{"formula": "rhombohedral BaLaGa2O4", "sg": "R-3m", "xc": "ML-r²SCAN", "electronic permittivity": 5.07}